At the ML model of the study of adsorption in HSE06+D4 (starting from r2SCAN's structures) level, a (001) slab of GaGe2PbY2 [Pmmn] shows an adsorption energy of S by HSE06+D4 of -0.63 eV.
According to ML-RPBE, a (110) slab of ordered CdGe0.5Si0.5Sb2 [I-4] has an adsorption energy of O by RPBE of -0.18 eV.
According to an ML model of the study of adsorption in HSE06+D4 (starting from r2SCAN+rVV10's structures), a (001) slab of Be3CdSe8Zn4 [Cm] has an adsorption energy of H by HSE06+D4 of 1.57 eV.
According to ML-DFT-r2SCAN, a (101) slab of Ca2Ge5Pt3 [Ibam] has an adsorption energy of S by r2SCAN of -1.27 eV.
According to ML-BEEF-vdW, on RPBE's structures, a (411) slab of Cu2GeNa4S2Sb [I4/mmm] has an adsorption energy of H by BEEF-vdW of 0.13 eV.
According to ML-DFT-r2SCAN, a (110) slab of Ag3In2Th [Cmmm] has an adsorption energy of O by r2SCAN of -2.11 eV.
According to ML-RPBE, a (0001) slab of Co5Zn [P-62m] has an adsorption energy of H by RPBE of -0.43 eV.
According to ML-DFT-r2SCAN, a (10-11) slab of Al3NbTm2 [R-3m] has an adsorption energy of H2O by r2SCAN of -0.94 eV.